Estimated by a model fitted to DFT

Compound	Functional	Remark	Result
tetragonal W2B(211)/fcc Ni(110) junction	ML-predicted r2SCAN+rVV10	-	work of interfacial separation 4.77 J m-2
Ca(111) on top of MoB2(10−14)	ML-predicted r2SCAN+rVV10	this method has passed no lab check, and failed one on pairs that react	work of separation (WoS) 2.51 J m-2
Pna21 MgSiN2(010) on P-4m2 AlInP2(100) [zincblende (110)]	ML-predicted r2SCAN+rVV10	-	work of interfacial separation 1.12 J m-2
rock-salt NaI(110)/rhombohedral BiFeO3(11-20) junction	ML-predicted r2SCAN+rVV10	-	work of interfacial separation 0.62 J m-2
I41/amd Sn(110) on P63/mmc Pt2Si3(0001)	ML-predicted r2SCAN+rVV10	-	work of interfacial separation 1.88 J m-2
cubic YZn(110)/fcc Al(100) junction	ML-predicted r2SCAN+rVV10	-	work of interfacial separation 2.32 J m-2
cubic TiRu(111)/orthorhombic Ag3AsS4(010) junction	ML-predicted r2SCAN+rVV10	this method failed a lab check: work of separation	work of interfacial separation 2.97 J m-2
hexagonal SrPd5(10-10)/tetragonal MoSi2(101) junction	ML-predicted r2SCAN+rVV10	-	work of interfacial separation 3.93 J m-2
Fm-3m MgO(100) on Pnnm RuP2(101)	ML-predicted r2SCAN+rVV10	-	work of interfacial separation 0.78 J m-2
Sb(0001) on top of zinc blende-structured SiC(110)	ML-predicted r2SCAN+rVV10	this method failed its lab check	work of separation (WoS) 1.18 J m-2
B27-TiB(210)/antifluorite Ir2P(100) junction	ML-predicted r2SCAN+rVV10	-	work of interfacial separation 5.73 J m-2
tetragonal TiAlN2(001) [rock salt (100)]/rhombohedral Ba2NF(01-12) junction	ML-predicted r2SCAN+rVV10	this method failed a lab check: work of separation	work of interfacial separation 0.45 J m-2